Machine-learning estimates, not calculations

We ran surrogate r²SCAN+rVV10 on the β-K2SO4 (001)/cubic ZnS (110) interface and found that its work of separation is 0.3 J/m².
When the Na (110)–rutile-type TiO2 (110) interface is calculated with surrogate r²SCAN+rVV10 (remark: this method failed a lab check: a work of adhesion's change between two substrates), the work of separation is 1.6 J/m².
When Fd-3m LaRu2(110) on Fd-3m Ti2C(110) is calculated with surrogate r²SCAN+rVV10, the work of separation is 4.3 J/m².
When the hexagonal LiPd (0001)/rhombohedral Ca2AsI (10-14) interface is calculated with surrogate r²SCAN+rVV10 (remark: this method failed a lab check: work of separation), the work of separation is 1.3 J/m².
When Pm-3m TmIn3(110) on Fm-3m Rh2P(110) is calculated with surrogate r²SCAN+rVV10, the work of separation is 2.7 J/m².
When the orthorhombic CuTe (001)/cubic LaCd (100) interface is calculated with surrogate r²SCAN+rVV10, the work of separation is 1.8 J/m².
We ran surrogate r²SCAN+rVV10 on Fm-3m ZrN(100) on Fm-3m Cs2ZrCl6(100) (remark: this method failed a lab check: work of separation) and found that its work of separation is 0.3 J/m².
We ran surrogate r²SCAN+rVV10 on the hexagonal TaS2 (0001)/cubic Ag3PO4 (110) interface (remark: this method failed a lab check: work of separation) and found that its work of separation is 0.7 J/m².
When the hexagonal Pm (0001)/trigonal SiO2 (10-10) interface is calculated with surrogate r²SCAN+rVV10 (remark: this method failed a lab check: work of separation), the work of separation is 3.1 J/m².
When the hexagonal Cd (0001)/cubic YZn (110) interface is calculated with surrogate r²SCAN+rVV10, the work of separation is 1.8 J/m².
When the tetragonal LuVO4 (110)/rhombohedral RbTmO2 (0001) interface is calculated with surrogate r²SCAN+rVV10, the work of separation is 0.4 J/m².
When the L12 Ni3Si (110)/ferroelectric orthorhombic HfO2 (100) interface is calculated with surrogate r²SCAN+rVV10 (remark: this method failed a lab check: work of separation), the work of separation is 1.9 J/m².
We ran surrogate r²SCAN+rVV10 on Pm-3m HoTl(100) on R-3m RbTbSe2(10-14) (remark: this method failed a lab check: work of separation) and found that its work of separation is 1.2 J/m².
When the trigonal Si3N4 (10-10)/cubic ZrOS (100) interface is calculated with surrogate r²SCAN+rVV10, the work of separation is 2.4 J/m².
When the cubic SrTl (100)/defect chalcopyrite ZnAl2Se4 (100) interface is calculated with surrogate r²SCAN+rVV10 (remark: this method failed a lab check: work of separation), the work of separation is 1.3 J/m².
We ran surrogate r²SCAN+rVV10 on the fcc Pb (110)/hexagonal CrSi2 (10-10) interface (remark: this method failed a lab check: work of separation) and found that its work of separation is 1.8 J/m².
We ran surrogate r²SCAN+rVV10 on the orthorhombic Sb2S3 (100)/tetragonal BiOF (001) interface and found that its work of separation is 0.3 J/m².
We ran surrogate r²SCAN+rVV10 on Fm-3m Co(111) on Fm-3m NaCl(100) (remark: this method failed a lab check: work of separation) and found that its work of separation is 0.5 J/m².
We ran surrogate r²SCAN+rVV10 on the tetragonal Rb2HgO2 (101)/cubic Li2Te (111) interface and found that its work of separation is 0.6 J/m².
When R-3m KSmS2(0001) on F-43m CdS(111)B is calculated with surrogate r²SCAN+rVV10, the work of separation is 0.6 J/m².
We ran surrogate r²SCAN+rVV10 on the cubic ZrRu (100)/cubic CaO (100) interface (remark: this method failed a lab check: work of separation) and found that its work of separation is 2.4 J/m².
When the hexagonal La (0001)/rhombohedral NaTmS2 (0001) interface is calculated with surrogate r²SCAN+rVV10 (remark: this method failed a lab check: work of separation), the work of separation is 1.3 J/m².
We ran surrogate r²SCAN+rVV10 on the cubic LaSn3 (100)/orthorhombic Ba2ZnAs2 (010) interface (remark: this method failed a lab check: work of separation) and found that its work of separation is 1.1 J/m².
When the A15 Nb3Au (100)/D022 NbGa3 (101) interface is calculated with surrogate r²SCAN+rVV10, the work of separation is 4.1 J/m².
When the A15 Nb3Te (110)/zinc-blende AlSb (110) interface is calculated with surrogate r²SCAN+rVV10 (remark: this method failed a lab check: work of separation), the work of separation is 3 J/m².
When the rhombohedral Ni3C (01-12)/hexagonal AlB2 (0001) interface is calculated with surrogate r²SCAN+rVV10, the work of separation is 4.6 J/m².
We ran surrogate r²SCAN+rVV10 on the B2 YAg (110)/rhombohedral NaInSe2 (11-20) interface (remark: this method failed a lab check: work of separation) and found that its work of separation is 1.9 J/m².
When the hexagonal Pt2Ge (10-10)/fcc Au (111) interface is calculated with surrogate r²SCAN+rVV10, the work of separation is 2.6 J/m².
When the fcc Cu (110)/hexagonal AlB2 (10-12) interface is calculated with surrogate r²SCAN+rVV10, the work of separation is 3.1 J/m².
When Pm-3m NiAl(110) on Fm-3m CoSi2(110) is calculated with surrogate r²SCAN+rVV10, the work of separation is 3.1 J/m².
When Pnma IrSi(010) on Cmcm Y3Ge4(001) is calculated with surrogate r²SCAN+rVV10, the work of separation is 2.6 J/m².
We ran surrogate r²SCAN+rVV10 on Pb(111) on CaF2(111) (fluorite structure) (remark: this method failed a lab check: a work of adhesion's change between two substrates) and found that its work of separation is 0.3 J/m².